ML-r²SCAN predicts that tetragonal La3AuZn2 in P4/mmm, No. 123 has an ε_2 at 633 nm of 19.7. ML-r²SCAN predicts that orthorhombic YIn6Zn6 in Immm, No. 71 has an ε_2 at 633 nm of 32.3. ML-r²SCAN gives monoclinic Ag3Cu2In4 in C2/m, No. 12 an ε_2 at 633 nm of 19.5. ML-r²SCAN predicts that orthorhombic HfWB4 in Immm, No. 71 has an ε_2 at 633 nm of 18.0. ML-r²SCAN gives tetragonal Ca7Y3Ga6Pt3Rh6 in P4/mmm, No. 123 an ε_2 at 633 nm of 15.6. ML-r²SCAN predicts that rhombohedral Ca16La4Mg3In in R3m, No. 160 has an ε_2 at 633 nm of 9.8. ML-r²SCAN predicts that monoclinic Ca2V5Ni2Ge2 in P2/m, No. 10 has an ε_2 at 633 nm of 20.5. ML-r²SCAN+rVV10 gives cubic NiHg4As4P6 in F-43m, No. 216 an ε_2 at 633 nm of 12.3. ML-r²SCAN gives orthorhombic Pd6Ga5Mn in Cmmm, No. 65 an ε_2 at 633 nm of 9.0. ML-r²SCAN predicts that Sc2AuBi in F-43m has an ε_2 at 633 nm of 16.4. ML-r²SCAN+rVV10 predicts that tetragonal In4SnTc4 in I4/m, No. 87 has an ε_2 at 633 nm of 21.6. ML-r²SCAN gives Nd in P63/mmc an ε_2 at 633 nm of 22.2.